Calculated results with some random noise added

ferroelectric orthorhombic HfO2, Ti on Hf's site next to a vacancy of O by approximate HSE06 => ε(+1/-1) referenced to the valence band edge 4.61 eV
alpha-Al2O3, Ca on the Al sublattice adjacent to substitutional C on the O site by approximate HSE06 (remark: C_O–Ca_Al(+5) may not be converged; the host may rearrange around C_O–Ca_Al(+3)) => +5/+3 level, VBM-referenced 2.3 eV
c-Si, nearest-neighbour pair of a single Sn atom replacing Si and the In_Si substitutional defect by approximate HSE06 => 0/-1 level, VBM-referenced 0.76 eV